N in the Al matrix (T = 450 K)
functional: ML-r²SCAN
Gibbs energy of GB segregation: -0.39 eV